Surrogate-model predictions

According to ML-estimated r2SCAN+rVV10, Ag(001) on HfO2(−111) (baddeleyite structure) (remark: this method failed a lab check: a work of adhesion's change between two substrates) has a work of separation W_sep of 0.8 J m⁻². According to ML-estimated r2SCAN+rVV10, the CoGe(001) (C2/m)/Ge(111) (Fd-3m) interface (remark: this method failed a lab check: work of separation) has a work of separation W_sep of 2.8 J m⁻². At the ML-estimated r2SCAN+rVV10 level, the Cu3Sn(100) (Pmmn)/TiTe2(0001) (P-3m1) interface shows a work of separation W_sep of 0.8 J m⁻². At the ML-estimated r2SCAN+rVV10 level, P6/mmm ScB2(11-20) on Im-3m V(100) shows a work of separation W_sep of 4.5 J m⁻². At the ML-estimated r2SCAN+rVV10 level, Pnma ThS2(100) on P4/nmm SmSF(001) shows a work of separation W_sep of 0.8 J m⁻². At the ML-estimated r2SCAN+rVV10 level, the Co(10-11) (P6_3/mmc)/Ta2Se3(10-1) (P2_1/m) interface shows a work of separation W_sep of 1.5 J m⁻². At the ML-estimated r2SCAN+rVV10 level, the Ni3Sn4(100) (C2/m)/KZnF3(100) (Pm-3m) interface (remark: this method failed a lab check: work of separation) shows a work of separation W_sep of 0.9 J m⁻². At the ML-estimated r2SCAN+rVV10 level, the ZrN(100) (Fm-3m)/TiH2(101) (I4/mmm) interface shows a work of separation W_sep of 1.6 J m⁻². According to ML-estimated r2SCAN+rVV10, the NbAs(001) (I4_1md)/FeCo(110) (Pm-3m) interface has a work of separation W_sep of 4.6 J m⁻². According to ML-estimated r2SCAN+rVV10, the Nb(100) (Im-3m)/Ca2SnO4(010) (Pbam) interface (remark: this method failed a lab check: work of separation) has a work of separation W_sep of 3.5 J m⁻². At the ML-estimated r2SCAN+rVV10 level, the SrZrO3(110) (Pm-3m)/PtAs2(100) (Pa-3) interface shows a work of separation W_sep of 1 J m⁻². According to ML-estimated r2SCAN+rVV10, the Cd(0001) (P6_3/mmc)/Ag2BaS2(0001) (P-3m1) interface (remark: this method failed a lab check: work of separation) has a work of separation W_sep of 0.9 J m⁻². At the ML-estimated r2SCAN+rVV10 level, the Ba2Nb5O9(001) (P4/mmm)/PtSb(10-10) (P6_3/mmc) interface shows a work of separation W_sep of 1.2 J m⁻². According to ML-estimated r2SCAN+rVV10, the TbHg(110) (Pm-3m)/NbB(010) (Cmcm) interface has a work of separation W_sep of 3.2 J m⁻². At the ML-estimated r2SCAN+rVV10 level, Fm-3m PbSe(110) on Pbcn AlTaO4(010) shows a work of separation W_sep of 0.6 J m⁻². At the ML-estimated r2SCAN+rVV10 level, the PtSn2(110) (Fm-3m)/BaAu2P4(001) (Fddd) interface (remark: this method failed a lab check: work of separation) shows a work of separation W_sep of 1.2 J m⁻². At the ML-estimated r2SCAN+rVV10 level, the ZrPtGe(100) (Pnma)/InTe(100) (Fm-3m) interface shows a work of separation W_sep of 2.3 J m⁻². At the ML-estimated r2SCAN+rVV10 level, the NbN(100) (Fm-3m)/CaO2H2(0001) (P-3m1) interface (remark: this method failed a lab check: work of separation) shows a work of separation W_sep of 0.7 J m⁻². According to ML-estimated r2SCAN+rVV10, the CaTi2O4(021) (Cmcm)/InN(10-10) (P6_3mc) interface (remark: this method failed a lab check: work of separation) has a work of separation W_sep of 2.7 J m⁻². According to ML-estimated r2SCAN+rVV10, the Ta(100) (Im-3m)/CsPbF3(100) (Pm-3m) interface (remark: this method failed a lab check: work of separation) has a work of separation W_sep of 1.8 J m⁻². At the ML-estimated r2SCAN+rVV10 level, the SrPd2(100) (Fd-3m)/YCu5(10-10) (P6/mmm) interface shows a work of separation W_sep of 2.5 J m⁻². At the ML-estimated r2SCAN+rVV10 level, the Nb3Al2C(100) (P4_132)/TiSe(10-10) (P6_3/mmc) interface shows a work of separation W_sep of 2.5 J m⁻². According to ML-estimated r2SCAN+rVV10, the Y2Ti2O7(110) (Fd-3m)/InP(110) (F-43m) interface has a work of separation W_sep of 0.6 J m⁻². At the ML-estimated r2SCAN+rVV10 level, Cmcm NbB(010) on I41/a SrMoO4(101) (remark: this method failed a lab check: work of separation) shows a work of separation W_sep of 1.5 J m⁻². At the ML-estimated r2SCAN+rVV10 level, Ce(001)/HfO2(001) (tetragonal zirconia type) (remark: this method failed a lab check: a work of adhesion's change between two substrates) shows a work of separation W_sep of 2 J m⁻². According to ML-estimated r2SCAN+rVV10, the HoTl(100) (Pm-3m)/Nb6C5(110) (C2/m) interface has a work of separation W_sep of 3.7 J m⁻². At the ML-estimated r2SCAN+rVV10 level, the NiSb2(110) (Pnnm)/TiIr3(110) (Pm-3m) interface shows a work of separation W_sep of 3.9 J m⁻². At the ML-estimated r2SCAN+rVV10 level, the NbIr(100) (P4/mmm)/KInTe2(211) (I4/mcm) interface (remark: this method failed a lab check: work of separation) shows a work of separation W_sep of 2.1 J m⁻². At the ML-estimated r2SCAN+rVV10 level, Fd-3m CoCr2O4(110) on Pm-3m BaZrO3(110) shows a work of separation W_sep of 3 J m⁻². According to ML-estimated r2SCAN+rVV10, the W2B(211) (I4/mcm)/YGe(010) (Cmcm) interface has a work of separation W_sep of 3.5 J m⁻². According to ML-estimated r2SCAN+rVV10, the TaN(100) (Fm-3m)/Nb2C(100) (Pnma) interface has a work of separation W_sep of 3.8 J m⁻². According to ML-estimated r2SCAN+rVV10, the CaMnO3(010) (Pnma)/BiVO4(010) (C2/c) interface has a work of separation W_sep of 1.8 J m⁻².